# Output of a DFT surrogate for known or invented materials (not first-principles results)

ML-r2SCAN+rVV10 with HSE06 band edges gives a monoclinic Cu2GeS3(010)/orthorhombic PdSe2(001) stack a conduction band offset (film relative to the substrate) of 0.4 eV.

ML-r2SCAN+rVV10 with HSE06 band edges gives a hexagonal MoS2(0001)/tetragonal CuInS2(101) stack, coincidence cell 2 a conduction band offset (film relative to the substrate) of 0.4 eV.

ML-r2SCAN+rVV10 with HSE06 band edges predicts that P42/nmc HfO2(100) on P21/m HfS3(001) has a conduction band offset (film relative to the substrate) of 4.4 eV.

ML-r2SCAN+rVV10 with HSE06 band edges predicts that a tetragonal BaO2(001)/hexagonal ZnO(11-20) stack has a conduction band offset (film relative to the substrate) of 1.7 eV.

ML-r2SCAN+rVV10 with HSE06 band edges predicts that R-3m MgAl2Se4(0001) on R-3m NaLuS2(0001) has a conduction band offset (film relative to the substrate) of -2.5 eV.

ML-r2SCAN+rVV10 with HSE06 band edges predicts that a hexagonal LaSeF(0001)/zircon-type GdVO4(100) stack (remark: 4f levels left out) has a conduction band offset (film relative to the substrate) of 1.0 eV.

ML-r2SCAN+rVV10 with HSE06 band edges gives P63/m Si3N4(10-10) on R-3m RbDyO2(0001) (remark: 4f levels left out) a conduction band offset (film relative to the substrate) of -1.9 eV.

ML-r2SCAN+rVV10 with HSE06 band edges gives an orthorhombic Bi2SiO5(100)/orthorhombic PtGeSe(010) stack a conduction band offset (film relative to the substrate) of 0.8 eV.

ML-r2SCAN+rVV10 with HSE06 band edges predicts that a cubic Lu2O3(110)/cubic Si(100) stack, coincidence cell 3 has a conduction band offset (film relative to the substrate) of 1.0 eV.

ML-r2SCAN+rVV10 with HSE06 band edges predicts that a rhombohedral GeTe(11-20)/cubic InP(110) stack has a conduction band offset (film relative to the substrate) of 0.3 eV.

ML-r2SCAN+rVV10 with HSE06 band edges predicts that a tetragonal AgTaF6(102)/orthorhombic NdGaO3(100) stack (remark: 4f levels left out) has a conduction band offset (film relative to the substrate) of -0.5 eV.

ML-r2SCAN+rVV10 with HSE06 band edges gives an orthorhombic YFeO3(110)/hexagonal WSe2(0001) stack a conduction band offset (film relative to the substrate) of 1.0 eV.

ML-r2SCAN+rVV10 with HSE06 band edges predicts that a cation-ordered rock-salt Li3NbO4(100)/tetragonal CdAs2(100) stack has a conduction band offset (film relative to the substrate) of 1.2 eV.

ML-r2SCAN+rVV10 with HSE06 band edges predicts that a hexagonal Sc2O2S(0001)/hexagonal AgCoO2(0001) stack has a conduction band offset (film relative to the substrate) of -1.0 eV.

ML-r2SCAN+rVV10 with HSE06 band edges predicts that R-3m NaInSe2(10-11) on P42/nmc ZrO2(101) has a conduction band offset (film relative to the substrate) of -1.7 eV.

ML-r2SCAN+rVV10 with HSE06 band edges predicts that Pnma SnSe(100) on Pm-3m BaSnO3(110), fit 2 has a conduction band offset (film relative to the substrate) of 1.2 eV.